Task: estimate the ML-r2SCAN result for amorphous Al51Si42Sr7 oxynitride with 9% N (remark: a learned potential made the glass).
Answer: estimated gap with tail states 3.8 eV

Task: estimate the ML-r2SCAN result for glassy Si₀.₄Ta₀.₃₃La₀.₂₁Sr₀.₀₆O₂ (remark: a learned potential made the glass).
Answer: estimated gap with tail states 4.1 eV

Task: estimate the ML-HSE06 result for amorphous Sb33Mg32Ta25Al10 oxide (remark: a learned potential made the glass).
Answer: estimated gap with tail states 4.5 eV

Task: estimate the ML-HSE06 result for glassy Ge₀.₂₈Se₀.₂₃Si₀.₂₁Sb₀.₁₈As₀.₁ (remark: a learned potential made the glass).
Answer: estimated gap without tail states 1.5 eV